Output of a DFT surrogate for materials that may not exist.

With an ML model of the study of adsorption in HSE06 (starting from r2SCAN's structures), we obtain for Au1 Bi3 Pt3 Sn1 (10-10) in P63mc a ΔE_ads(OH) at the HSE06 level of 0.37 eV.
Calculations on Ce4 S1 Sn3 (100) in I4/mmm with ML-DFT (r2SCAN) yield a r2SCAN-calculated hydrogen adsorption energy ΔE_H of -0.29 eV.